Properties predicted by machine learning for known or invented materials (not simulated directly)

When a substitutional chlorine impurity at the selenium site in TeSe2 (space group R-3m, No. 166) is calculated with ML-DD-RSH-CAM (remark: further charges may be stable), the donor level (+1/0) above Ev is 0.38 eV.
When a substitutional aluminum impurity at the magnesium site in MgTiO3 (magnesium titanium oxide) (space group R3c, No. 161) is calculated with ML-r2SCAN with HSE06 band edges (remark: further charges may be stable), the donor level (+1/0) above Ev is 4.27 eV.
We ran ML-DD-RSH-CAM on hydrogen in an interstitial position in M-LiTa3O8 (remark: further charges may be stable) and found that its donor level (+1/0) above Ev is 5.54 eV.
We ran ML-HSE06 on Hg on S's site in Mg5HgS6 (space group C2/m) (remark: further charges may be stable) and found that its donor level (+1/0) above Ev is 2.00 eV.
When a substitutional fluorine impurity at the tellurium site in Pb5Ti5Te14 (lead titanium telluride) (space group P1, No. 1) is calculated with ML-HSE06 (remark: further charges may be stable), the donor level (+1/0) above Ev is 0.51 eV.
When interstitial As in YAsO4 (space group C2/c) is calculated with ML-r2SCAN with HSE06 band edges (remark: further charges may be stable), the donor level (+1/0) above Ev is 4.04 eV.
We ran ML-r2SCAN with HSE06 band edges on a substitutional antimony impurity at the oxygen site in YNbO4 (yttrium niobium oxide) (space group I4_1/a, No. 88) (remark: further charges may be stable) and found that its donor level (+1/0) above Ev is 3.30 eV.
We ran ML-r2SCAN with HSE06 band edges on a substitutional nitrogen impurity at the oxygen site in Lu16Bi15MoO48 (lutetium bismuth molybdenum oxide) (space group R3, No. 146) (remark: further charges may be stable) and found that its donor level (+1/0) above Ev is 0.40 eV.